At the ML-r2SCAN+rVV10 level, Ga4 Na2 Tl1 (space group Pbam) shows a predicted band gap Eg of 0.00 eV.
At the ML-r2SCAN with hybrid band edges level, a-Lu0.8Ta0.2O1.7/4H-SiC (remark: a learned potential made the glass; this method failed a lab check) shows an electron barrier height of 0.33 eV.
According to ML-r2SCAN+rVV10 with HSE06 band edges, a BP(110) [F-43m]/Ge(110) [Fd-3m] stack, fit 2 has a band offset VBM(BP) − VBM(Ge) of -0.71 eV.
At the ML-r2SCAN+rVV10 level, an Al2 S5 Zn2(312) slab (space group I-4m2) shows a surface formation energy of 0.71 J/m^2.
According to ML-r2SCAN and HSE06, RhSeO4·H2O (space group P-1) has a static dielectric constant κ of 6.54.
At the ML-r2SCAN meta-GGA level, pyrochlore Lu2Pt2O7 shows an average linear thermal expansivity at room temperature of 6.3 10⁻⁶/K.
At the ML-r2SCAN meta-GGA level, a Co2 Rh1(01-12) slab (space group P-3m1) shows an E_vac − EF of 4.72 eV.
At the ML-r2SCAN+rVV10 level, Cs6H3ClAt2 (space group C2/m) shows a mh* of 7.6 m0.
At the ML-r2SCAN meta-GGA level, a single tin impurity atom in Ge (space group P6_3/mmc) shows an impurity solution energy relative to its pure element of 0.69 eV.
According to ML-r2SCAN+rVV10, the GaPO4(01−12) (berlinite type)–Al3Sc(111) interface (remark: this method failed a lab check) has an ideal work of separation of 1.25 J/m^2.
At the ML-r2SCAN meta-GGA level, Ca1 Dy1 Se2 (space group P4/mmm) shows an E_form of -2.18 eV/atom.
At the ML-r2SCAN+rVV10 with HSE06 band edges level, CuPd(110) on C(111) (diamond structure) shows a Schottky barrier to the conduction band of 3.86 eV.
At the ML-r2SCAN+rVV10 level, Cs2 Mg1 Pb1 Se4 (space group Aea2) shows a bulk modulus of 18.3 GPa.
At the ML-r2SCAN+rVV10 level, Ca2 Rh1 Y1 (space group Amm2) shows a bulk modulus of 34.5 GPa.
According to ML-r2SCAN meta-GGA, Ca3 N2 Sn3 Sr4 (space group Cmmm) has a bulk modulus of 45.6 GPa.
According to ML-r2SCAN+rVV10 with HSE06 band edges, the YOF(0001) (rhombohedral oxyfluoride type)–Os(0001) interface has a Schottky barrier to the conduction band of 3.43 eV.